Learned estimates of DFT results for possibly hypothetical materials.

[ML-r2SCAN with HSE06 band edges] AlVO4 (I-4), Mg on Al's site (remark: further charges may be stable): (−/0) CTL above the VBM = 1.7 eV
[ML-DFT (r2SCAN)] Al with S in solid solution (550 K): Gibbs free energy of grain boundary segregation = -1.1 eV